Neural-network predictions (not simulated directly).

| Compound | Symmetry | Theory | Minimum Drude plasma frequency over polarization directions [eV] |
|---|---|---|---|
| La3CaPd | C2/m | ML-r2SCAN | 1.76 |